Estimated by a model fitted to DFT

| crystal | space group | case | functional | remark | result |
|---|---|---|---|---|---|
| 2H-WSe2 | - | indium-gallium pair (In_W–Ga_W) | ML-DFT-HSE06 | shallow levels aren't counted | (2−/3−) CTL above the VBM 1.03 eV |
| rutile GeO2 | - | titanium-lutetium pair (Ti_Ge–Lu_Ge) | ML-predicted DFT-HSE06 | - | Eb for neutral defects (energy released on pairing) 0.2 eV |
| 4H-SiC | - | selenium-oxygen pair (Se_Si–O_Si) | surrogate DFT-HSE06 | - | Eb for (O_Si–Se_Si)′′ from O_Si′′ + Se_Si^{×} (energy released on pairing) 1.62 eV |
| zinc-blende InP | F-43m | S on P's site next to Ti on In's site | surrogate DFT-HSE06 | - | Eb for p-type limit, EF = Ev (energy released on pairing) -0.5 eV |
| monoclinic HfO2 | - | magnesium-lithium pair (Mg_Hf–Li_Hf) | surrogate DFT-HSE06 | - | Eb for neutral defects (energy released on pairing) 1.12 eV |
| α-Al2O3 | R-3c, no. 167 | lithium-gallium pair (Li_Al–Ga_O) | surrogate DFT-HSE06 | - | Eb for (Ga_O–Li_Al)′′′ from Ga_O′ + Li_Al′′ (energy released on pairing) -0.8 eV |
| GaN | - | tellurium-silicon pair (Te_N–Si_Ga) | ML-estimated DFT-HSE06 | - | Eb for EF = Ev + Eg/2 (energy released on pairing) -0.61 eV |
| zinc-blende Si0.5Ge0.5 | F-43m, no. 216 | nitrogen-gallium pair (N_Si–Ga_Si), chemically ordered alloy | ML-predicted DFT-HSE06 | - | Eb for p-type limit, EF = Ev (energy released on pairing) 0.47 eV |